Output of a DFT surrogate for possibly hypothetical materials:

ML-r2SCANh run on AlAsSZn [Pca2_1] finished: predicted bandgap = 2.99 eV
ML-r2SCAN run on LaNi6Ge4 [P63/m] finished: shear modulus G = 46.8 GPa
ML-r2SCAN+U run on Ba3TiO5 [P4/ncc] finished: hole eff. mass = 2.23 m₀
ML-r2SCAN run on Pt5Zn2Ge [Pbam] finished: intrinsic resistivity at 300 K = 24.7 μΩ·cm
an ML model of the study of a defect (r2SCAN, against HSE06's band edges, with one trapped carrier's self-interaction removed) run on AlCuMg8Se16Zn6 [I-42m], point defect Li_Mg (remark: further charges may be stable) finished: ΔEf of the defect at midgap under optimal growth conditions for its formation = 0.14 eV
ML-r2SCAN+U run on CaCoO6Se2 [R3] finished: incompressibility = 51.8 GPa
ML-r2SCAN with hybrid band edges run on GaN with an amorphous B0.6Si0.4O1.7 overlayer (remark: a learned potential made the glass; this method failed a lab check) finished: conduction band offset (barrier for electrons) = 4.54 eV
ML-r2SCAN with hybrid band edges run on amorphous Hf0.6Sc0.4O1.8 on GaN (remark: a learned potential made the glass; this method failed a lab check) finished: conduction band offset (barrier for electrons) = 1.82 eV
ML-r2SCAN+rVV10 run on P-3m1 SnS2(0001) on Fm-3m Li2S(111) (remark: this method failed a lab check) finished: work of separation per unit area = 0.26 J/m²
ML-r2SCAN run on CaFO4PSr [P-3], at T = 300 K finished: lattice contribution to thermal conductivity in the isotopically pure limit = 1.49 W m-1 K-1
ML-r2SCAN+rVV10 run on YAlO3(010) with a Na(110) overlayer (remark: this method failed a lab check) finished: interface separation energy = 1.71 J/m²
ML-r2SCAN+rVV10 run on MoC(10−10) with an Ag(111) overlayer (remark: this method failed a lab check) finished: interface separation energy = 2.39 J/m²
ML-r2SCAN run on Co2AlSn2 [P-3m1] finished: incompressibility = 123 GPa
ML-HSE06 run on Ca2CrO6Ta [Fm-3m] finished: electronic part of the relative permittivity (εel) = 4.38
ML-r2SCAN+U run on TaCoSnSbO8 [P21/c], (110) surface finished: ionization potential = 6.63 eV
ML-r2SCAN+rVV10 run on NaAcSe2 [R-3m] finished: incompressibility = 36.3 GPa